crystal & symmetry & system & theory & remark & result \\
\hline
Ca3ZnO4 & P4/mmm & O vacancy & ML-HSE06 & further charges may be stable & transition level above valence band (+1/0) 2.94 eV \\
KFeNiCl5 & P21/c & - & ML-r2SCAN+U+rVV10 & without LO-TO splitting & highest zone-center phonon frequency 317 cm-1 \\
interface of Zn$_{0.375}$Cd$_{0.625}$S$_{0.6875}$Te$_{0.3125}$ with Hg$_{0.375}$Mg$_{0.625}$S$_{0.5625}$Se$_{0.4375}$, coherently strained to (110)-oriented AlP & - & - & ML-HSE06 + spin-orbit coupling & this method failed a lab check & electron barrier from the first layer into the second -0.15 eV \\
CsSrAl$_2$AsRuO$_8$ & P2$_1$/c & V$_{\mathrm{As}}^{×}$, arsenic-rich environment & ML-r²SCAN & - & formation energy 3.96 eV \\